Estimates, from a fitted model

For each compound: ML-estimated bulk modulus [gigapascals]; ML-estimated atomic volume [Å³]
NbB4 is 259 8.33
H3LiNi is 73 6.87
TiMn0.7Sn0.3O3 (titanium manganese tin oxide) is 156 11.38
PdCuO2 (palladium copper oxide) is 156 11.42
CrTaS4 (chromium tantalum sulfide) is 47.6 18.54
ZrAg3 is 109 18.08
GdFeGe (gadolinium iron germanide) is 83 18.96
PtRuCoSi (platinum ruthenium cobalt silicide) is 263 12.94